Machine-learning estimates for known or invented materials (not first-principles results):

Calculations on Rb₂AlBi₂I₅Cl₆ (P2₁) with ML-r2SCAN+rVV10 yield a hole mass of 2.45 m_e.
With an ML model of a dielectric-dependent hybrid+SOC, we obtain for the β-Ga₂O₃/β-Al₀.₂₅In₀.₅Ga₁.₂₅O₃ heterojunction grown on β-Al₀.₇₅Ga₁.₂₅O₃(2̄01) (remark: this method failed a lab check) an electron barrier from the first layer into the second of -0.12 eV.
With ML-r2SCAN+rVV10 with HSE06 band edges, we obtain for the Bi(011̄2)–Bi₂Te₃ monolayer interface (remark: this method failed a lab check) an electron barrier of -0.65 eV.
Calculations on Li2AcCuCl6 (C2) with ML-r2SCAN+rVV10 yield a static dielectric constant of 8.7.